Machine-learning estimates for known or invented materials (not calculations).

We ran ML-r2SCAN+U and HSE06 on CaLaCoCrO6 (space group Pc) and found that its static εr is 29.
We ran ML-r²SCAN on Ti2V3SiRu18 (space group R-3m) and found that its formation energy from the elements is -0.2 eV per atom.